Q: What does ML-r2SCAN+rVV10 give for Tl3AsTe3 in P213?
A: The electron effective mass is 0.52 mₑ.